{"compound": "NbPdSi", "space_group": "Pnma", "system": "(210) surface", "method": "ML-BEEF-vdW, on RPBE's structures", "energy of adsorption Ead of hydrogen at the BEEF-vdW level [eV]": -0.45}
{"compound": "orthorhombic ScSi(001) on monoclinic ZrO2(111), lattice match 2", "method": "ML-r²SCAN+rVV10 with HSE06 band edges", "remark": "this method failed a lab check", "electron injection barrier [eV]": 0.84}
{"compound": "CsRbNaBiTe3", "space_group": "P1, No. 1", "method": "ML-r²SCAN+rVV10", "bulk elastic modulus [GPa]": 13.2}
{"compound": "LaMgPt2Al", "space_group": "I-4m2, No. 119", "method": "ML-r2SCAN meta-GGA", "modulus of elasticity in shear [GPa]": 24.9}
{"compound": "Be3AsN", "space_group": "Immm, No. 71", "system": "nitrogen self-interstitial (N_i)", "method": "ML-r²SCAN with HSE06 band edges", "remark": "further charges may be stable", "charge-state transition level (+1/0) referenced to the VBM [eV]": 0.24}
{"compound": "Nb(110) deposited on CrB-structured NbB(010)", "method": "ML-r²SCAN+rVV10", "remark": "this method failed a lab check", "reversible work per unit area to separate the interface into two free surfaces [J m-2]": 4.59}
{"compound": "Ni dissolved in Ru at 600 K", "method": "ML-r2SCAN meta-GGA", "segregation free energy at grain boundaries (ΔF_seg) [eV]": -0.38}
{"compound": "Rh(001) on TiSi2(111) (C54 structure)", "method": "ML-r²SCAN+rVV10", "remark": "this method failed a lab check", "reversible work per unit area to separate the interface into two free surfaces [J m-2]": 5.00}
{"compound": "V3Bi", "space_group": "P4/nmm", "method": "ML-r²SCAN+rVV10", "formation energy from the elements [eV per atom]": -0.01}
{"compound": "scheelite-type ZrGeO4(103) on a tetragonal CrO2(101) substrate", "method": "ML-r²SCAN+rVV10", "remark": "this method failed a lab check", "work per unit area to separate the interface into two free surfaces [J m-2]": 2.05}
{"compound": "a-Sn0.35Al0.23Ga0.22In0.2O1.68", "method": "ML-r²SCAN with HSE06's shift", "remark": "a learned potential made the glass; this method failed a lab check", "predicted Eg (Tauc) [eV]": 2.77}
{"compound": "Zr2FeSi2", "space_group": "C2/m, No. 12", "system": "(20-1) surface", "method": "ML-RPBE", "RPBE ΔE_ads(*C) [eV]": 2.05}
{"compound": "La2Ir3ZnAs4", "space_group": "P-4m2, No. 115", "method": "ML-r2SCAN meta-GGA", "predicted E_gap [eV]": 0.00}
{"compound": "Sr2AlSe4", "space_group": "Cm, No. 8", "method": "ML-r²SCAN+rVV10", "predicted E_gap [eV]": 0.90}
{"compound": "SrAu2Bi4", "space_group": "Cmmm, No. 65", "method": "ML-r²SCAN+rVV10", "plasma energy ħω_p [eV]": 4.62}
{"compound": "Ba3CdS4", "space_group": "Cmmm, No. 65", "method": "ML-r²SCAN and r²SCAN+rVV10", "electronic dielectric constant": 5.13}
{"compound": "Ca3CrO6", "space_group": "R-3, No. 148", "method": "ML-r2SCAN meta-GGA", "r2SCAN electronic dielectric constant": 5.57}
{"compound": "GaP0.25As0.75/In0.1875Al0.3125Ga0.5As, (001) orientation, at the in-plane lattice constant of InAs0.875P0.125", "method": "ML-HSE06 + SOC", "remark": "this method failed a lab check", "barrier height for electrons going from GaAs0.75P0.25 to In0.1875Al0.3125Ga0.5As [eV]": 0.20}
{"compound": "amorphous Fe0.76Au0.24 alloy", "method": "ML-r2SCAN meta-GGA", "remark": "a learned potential made the glass; the modulus is about 15% above a fully relaxed glass's", "Young modulus [GPa]": 110}
{"compound": "TlK2TeO4", "space_group": "I-4m2", "method": "ML-r2SCAN meta-GGA", "predicted E_gap [eV]": 0.46}
{"compound": "Li3Mn4PaO12", "space_group": "I4, No. 79", "method": "ML-r²SCAN+U", "remark": "without LO-TO splitting", "highest phonon wavenumber at q = 0 (without LO–TO splitting) [cm⁻¹]": 747}
{"compound": "amorphous SiO2/HfO2 stack with an oxide layer whose cations are 50% holmium and 50% lutetium", "method": "ML-r2SCAN meta-GGA", "remark": "a learned potential made the glass; this method failed a lab check; the HfO2 is largely crystalline", "Vth shift [V]": -0.287}
{"compound": "amorphous Sn67In16Al10Zn7 oxide", "method": "ML-r²SCAN+rVV10", "remark": "a learned potential made the glass", "Young modulus [GPa]": 127}
{"compound": "La4SiO8", "space_group": "Pnma", "method": "ML-r2SCAN meta-GGA", "εs": 19.6}